# A fitted model's guesses for real and hypothetical materials (not calculations)

Hf(0001) bonded to Mo-ended MoC(0001) (tungsten carbide structure); ML-r²SCAN+rVV10 (remark: this method failed a lab check); reversible work per unit area to separate the interface into two free surfaces 4.64 J/m2
Cu3Au(111) bonded to Al-ended Ta2AlC(0001) (211 MAX structure); ML-r²SCAN+rVV10 (remark: this method failed a lab check); reversible work per unit area to separate the interface into two free surfaces 3.38 J/m2
Ta(110) on Mo-ended Mo3Si(001) (A15 structure); ML-r²SCAN+rVV10 (remark: this method failed a lab check); reversible work per unit area to separate the interface into two free surfaces 4.63 J/m2
Re(0001) bonded to RuO2(100) (rutile structure); ML-r²SCAN+rVV10 (remark: this method failed a lab check); reversible work per unit area to separate the interface into two free surfaces 3.38 J/m2
CuPd(110) bonded to WSi2(110) (molybdenum disilicide structure); ML-r²SCAN+rVV10 (remark: this method failed a lab check); reversible work per unit area to separate the interface into two free surfaces 3.90 J/m2
Ru(0001) bonded to VSi-ended V3Si(001) (A15 structure); ML-r²SCAN+rVV10 (remark: this method failed a lab check); reversible work per unit area to separate the interface into two free surfaces 5.15 J/m2
W(110) bonded to PtSi(111) (MnP structure); ML-r²SCAN+rVV10 (remark: this method failed a lab check); reversible work per unit area to separate the interface into two free surfaces 4.09 J/m2
TiAl(101) bonded to SnO2(100) (rutile structure); ML-r²SCAN+rVV10 (remark: this method failed a lab check); reversible work per unit area to separate the interface into two free surfaces 4.05 J/m2
Au(001) bonded to Ca-ended CaZrO3(010) (orthorhombic perovskite structure); ML-r²SCAN+rVV10 (remark: this method failed a lab check); reversible work per unit area to separate the interface into two free surfaces 0.93 J/m2
Ca(001) bonded to ZnTiO3(0001) (ilmenite structure); ML-r²SCAN+rVV10 (remark: this method failed a lab check); reversible work per unit area to separate the interface into two free surfaces 2.45 J/m2
CuPd(110) bonded to MgWO4(−111) (wolframite structure); ML-r²SCAN+rVV10 (remark: this method failed a lab check); reversible work per unit area to separate the interface into two free surfaces 0.87 J/m2
Tl(0001) bonded to Nb2O5(111) (B-type pentoxide structure); ML-r²SCAN+rVV10 (remark: this method failed a lab check); reversible work per unit area to separate the interface into two free surfaces 0.50 J/m2